Approximate values from a learned model for real and hypothetical materials (not calculations)

crystal  symmetry  theory  interband ε2 (1 eV)
Ba2Au6AlGa  Immm  ML-DFT (r2SCAN)  29.3
Ca5Ir10Pd3Au2  Imma  ML-DFT (r2SCAN)  50.8
Na4Ca2O  P-3m1  ML-DFT (r2SCAN)  5.9
LaNi4Sn  F-43m  ML-DFT (r2SCAN)  36.4
Y3Bi2Sb  P-3m1  ML-r²SCAN+rVV10  8.5
Al4V6AgRhN2  P3m1  ML-DFT (r2SCAN)  41.9
Ba2YGa2Si  P4mm  ML-DFT (r2SCAN)  20.0
Sr8Zn2In  C2/m  ML-DFT (r2SCAN)  30.1
ZrHf2C3  Immm  ML-DFT (r2SCAN)  22.9
Sr2Mn7ZnP3  I-4m2  ML-DFT (r2SCAN)  21.3
HfZr3Se2P2  P3m1  ML-DFT (r2SCAN)  35.2
ZrCuZn11  C2/m  ML-DFT (r2SCAN)  37.1
CaY8In4  I4/mmm  ML-DFT (r2SCAN)  35.1
TmLu3Al8  Pmmm  ML-DFT (r2SCAN)  25.5
Mg3Sc2AsRh2  P-42m  ML-DFT (r2SCAN)  24.3
NiPt2Zn  Cmmm  ML-DFT (r2SCAN)  32.8
PtV4W3  Pmmm  ML-DFT (r2SCAN)  63
Sr2Pd3Ge5  Ibam  ML-DFT (r2SCAN)  36.4
Zr5Cu5Te6  P-1  ML-DFT (r2SCAN)  13.5
Ca2Pd2Sr  Immm  ML-DFT (r2SCAN)  25.9
Sc5Ni3Sb5Pd2  P4mm  ML-DFT (r2SCAN)  18.6
Zr2Nb12AlSn2Se17  P-3  ML-DFT (r2SCAN)  12.0
Mg3Cu6As4P2  Cm  ML-DFT (r2SCAN)  17.8
YMgInAs2  Amm2  ML-DFT (r2SCAN)  9.0
Mn3Al4  Immm  ML-DFT (r2SCAN)  37.8
La8Cu2Au  C2/m  ML-DFT (r2SCAN)  49.9
Cu2ZrZn3  Pmm2  ML-DFT (r2SCAN)  40.7
BaCaAu4Bi2  C2/m  ML-DFT (r2SCAN)  28.4
Sr5LaIn6  Cmmm  ML-DFT (r2SCAN)  21.5
Zr4PdSi  P4/mcc  ML-DFT (r2SCAN)  44.1
InAg2  I4/mmm  ML-DFT (r2SCAN)  22.5
K3Al4CoAg5Au3  R3  ML-DFT (r2SCAN)  32.7